ML-r2SCAN meta-GGA predicts that monoclinic La₂₄Co₃Hg₂Pt₄ (C2/m) has a plasma energy ħω_p of 1.8 eV.
ML-r2SCAN meta-GGA predicts that Sc3AgPt2Sn3 (P-62m) has a plasma energy ħω_p of 2.8 eV.
ML-r2SCAN meta-GGA predicts that triclinic Zr₂Ti₂CoPdSe₈ (P1) has a plasma energy ħω_p of 1.0 eV.
ML-r2SCAN meta-GGA gives Mg2InGe (P21/m) a plasma energy ħω_p of 5.0 eV.
ML-r2SCAN meta-GGA predicts that triclinic Ta₁₆Ti₅Nb₇Ge₇C₅ (P1) has a plasma energy ħω_p of 2.4 eV.
ML-r2SCAN meta-GGA predicts that hexagonal HoPt₄P (P6/mmm) has a plasma energy ħω_p (r2SCAN) of 4.2 eV.
ML-r2SCAN meta-GGA predicts that ZnGaAl (I4mm) has a plasma energy ħω_p of 9.9 eV.
ML-r2SCAN+rVV10 predicts that trigonal Co₂TaTe₂ (P3̄1m) has a plasma energy ħω_p of 2.6 eV.
ML-r2SCAN meta-GGA predicts that SrScCu10 (Pmmm) has a plasma energy ħω_p of 5.1 eV.
ML-r2SCAN meta-GGA predicts that monoclinic La₆Rh₂PtAu₃ (C2/m) has a plasma energy ħω_p of 3.4 eV.
ML-r2SCAN meta-GGA gives monoclinic V₃O₂ (C2/c) a plasma energy ħω_p of 2.0 eV.
ML-r2SCAN+rVV10 gives hexagonal Ho₆MnSi₂ (P6̄2m) a plasma energy ħω_p of 1.7 eV.
ML-r2SCAN meta-GGA gives cubic Sr₆TaO₈ (Fm3̄m) a plasma energy ħω_p of 1.5 eV.
ML-r2SCAN meta-GGA gives tetragonal FePd₃Al₄ (P4/mmm) a plasma energy ħω_p of 5.1 eV.
ML-r2SCAN meta-GGA predicts that monoclinic CaMg (Cm) has a plasma energy ħω_p of 4.5 eV.
ML-r2SCAN meta-GGA gives CaMg3Zn3In2Ag2 (I4mm) a plasma energy ħω_p of 5.9 eV.
ML-r2SCAN meta-GGA predicts that orthorhombic LaZnFe₃Ni₉ (Fmm2) has a plasma energy ħω_p of 3.5 eV.
ML-r2SCAN meta-GGA gives monoclinic Ti₇V₂Sn₂C₈ (C2/m) a plasma energy ħω_p of 2.9 eV.
ML-r2SCAN meta-GGA predicts that tetragonal Sr₂AgSn₅ (I4mm) has a plasma energy ħω_p of 4.1 eV.
an ML model of the bands' velocities (r2SCAN, with PBEsol's spin-orbit correction) predicts that tetragonal Hf₂ScTlSnRh (P4̄2m) has a plasma energy ħω_p (r2SCAN) of 2.7 eV.
ML-r2SCAN meta-GGA gives MgVIn2Ni (P-3m1) a plasma energy ħω_p of 2.7 eV.
ML-r2SCAN meta-GGA predicts that tetragonal Rh₂RuCo (P4/mmm) has a plasma energy ħω_p of 6.1 eV.
ML-r2SCAN meta-GGA gives tetragonal Sc₆AlPd₄Pt (P4/mmm) a plasma energy ħω_p of 5.1 eV.
ML-r2SCAN meta-GGA predicts that monoclinic LaZnGa₁₁ (C2/m) has a plasma energy ħω_p of 6.3 eV.